Surrogate-model predictions

Formula; Space group; Case; Functional; Remark; Result
beta-Ga2O3; -; complex of Ga-site Na and Ga-site As; ML-estimated DFT-HSE06; shallow levels aren't counted; (+2/+1) charge transition level above the VBM 0.52 eV
monoclinic ZrO2; P21/c; Ba on Zr's site next to Ge on Zr's site; surrogate DFT-HSE06; -; binding energy of the complex (isolated defects minus complex) for Ba_{Zr}^{-2} + Ge_{Zr}^{-2} ⇌ (Ba_{Zr}–Ge_{Zr})^{-4} -0.27 eV